Properties predicted by machine learning for materials that may not exist (not calculations)

ML-r2SCAN+rVV10 run on VH2(111)/cubic GeTe(111) interface (remark: this method failed a lab check) finished: work of separation = 0.65 J/m²
ML-r2SCAN+rVV10 run on WSe2(0001)/BiTi8O7(010) interface (remark: this method failed a lab check) finished: work of separation = 0.68 J/m²
ML-r2SCAN+rVV10 run on Pnma LaAsTe(001) on P42/mnm MgF2(101) (remark: this method failed a lab check) finished: work of separation = 0.68 J/m²
ML-r2SCAN+rVV10 run on TiH2(112)/NaErS2(0001) interface (remark: this method failed a lab check) finished: work of separation = 0.55 J/m²
ML-r2SCAN+rVV10 run on LaSe(100)/Er(10-10) interface (remark: this method failed a lab check) finished: work of separation = 1.41 J/m²
ML-r2SCAN+rVV10 run on Ca3WO6(010)/trigonal La2O3(0001) interface (remark: this method failed a lab check) finished: work of separation = 1.66 J/m²
ML-r2SCAN+rVV10 run on PbZrO3(100)/NbGa3(112) interface (remark: this method failed a lab check) finished: work of separation = 0.92 J/m²
ML-r2SCAN+rVV10 run on BeO(11-20)/6H SiC(0001)B interface (remark: this method failed a lab check) finished: work of separation = 1.53 J/m²
ML-r2SCAN+rVV10 run on HfSiO4(110)/Cu2ZnSnS4(100) interface (remark: this method failed a lab check) finished: work of separation = 0.50 J/m²
ML-r2SCAN+rVV10 run on Li(100)/MgF2(101) interface (remark: this method failed a lab check) finished: work of separation = 0.61 J/m²
ML-r2SCAN+rVV10 run on PdGe(101)/Al(110) interface (remark: this method failed a lab check) finished: work of separation = 2.41 J/m²
ML-r2SCAN+rVV10 run on NiS(10-11)/NdScO3(001) interface (remark: this method failed a lab check) finished: work of separation = 1.24 J/m²
ML-r2SCAN+rVV10 run on I41/amd LuVO4(100) on P21/m NbSe3(10-1) (remark: this method failed a lab check) finished: work of separation = 0.36 J/m²
ML-r2SCAN+rVV10 run on TiB2(0001)/Cs2GeF6(111) interface, coincidence cell 3 (remark: this method failed a lab check) finished: work of separation = 1.01 J/m²
ML-r2SCAN+rVV10 run on PdCu3(111)/SnSe(100) (Pnma) interface, coincidence cell 2 (remark: this method failed a lab check) finished: work of separation = 1.17 J/m²
ML-r2SCAN+rVV10 run on AcH2(111)/ScTaO4(110) interface (remark: this method failed a lab check) finished: work of separation = 1.28 J/m²
ML-r2SCAN+rVV10 run on CdTe(110)/BaSnO3(100) interface (remark: this method failed a lab check) finished: work of separation = 0.62 J/m²
ML-r2SCAN+rVV10 run on InP(110)/YF3(101) interface (remark: this method failed a lab check) finished: work of separation = 0.47 J/m²
ML-r2SCAN+rVV10 run on GaSb(110)/SnTe(111) interface (remark: this method failed a lab check) finished: work of separation = 0.49 J/m²
ML-r2SCAN+rVV10 run on Pm-3m CuAu3(110) on P63/mmc MoS2(0001) (remark: this method failed a lab check) finished: work of separation = 0.93 J/m²
ML-r2SCAN+rVV10 run on Fm-3m LiI(110) on Cmce Ba2PdF6(100), fit 2 (remark: this method failed a lab check) finished: work of separation = 0.80 J/m²
ML-r2SCAN+rVV10 run on Ca(111)/Li2O(111) interface (remark: this method failed a lab check) finished: work of separation = 0.21 J/m²
ML-r2SCAN+rVV10 run on I4/mmm ZrAl3(001) on Pm-3m NdCd(110) (remark: this method failed a lab check) finished: work of separation = 2.32 J/m²
ML-r2SCAN+rVV10 run on TiIr3(110)/MgMoO4(110) interface (remark: this method failed a lab check) finished: work of separation = 1.45 J/m²